Surrogate-model predictions

Calculations on the TlBiS₂ (01-12) [R-3m]/KLaO₂ (0001) [R-3m] interface with ML-estimated r2SCAN+rVV10 yield a work of separation of 0.27 J/m². With ML-estimated r2SCAN+rVV10, we obtain for Pmn21 Cu2MgSiS4(010) on I41/amd GdVO4(100) a work of separation of 0.76 J/m². With ML-estimated r2SCAN+rVV10, we obtain for the Ba₃P₄ (010) [Fdd2]/UO₃ (100) [Pm-3m] interface a work of separation of 1.2 J/m². With ML-estimated r2SCAN+rVV10, we obtain for Ni (001) on a Ti-ended Mn5Si3-type Ti₅Si₃ (10−11) substrate (remark: this method has passed no lab check, and failed one on pairs that react) a work of separation of 4.48 J/m². Calculations on the HfSi₂ (021) [Cmcm]/TiSi₂ (001) [Cmcm] interface with ML-estimated r2SCAN+rVV10 yield a work of separation of 2.21 J/m². Calculations on Fm-3m NdSe(100) on Pm-3m ScAl3(100) with ML-estimated r2SCAN+rVV10 yield a work of separation of 1.93 J/m². Calculations on the Nb₃Sn (110) [Pm-3n]/Nb₃Pt (110) [Pm-3n] interface with ML-estimated r2SCAN+rVV10 yield a work of separation of 6.07 J/m². Calculations on Fe (110) on a Ti-ended 211 MAX-type Ti₂SnC (0001) substrate with ML-estimated r2SCAN+rVV10 (remark: this method has passed no lab check, and failed one on pairs that react) yield a work of separation of 4.64 J/m².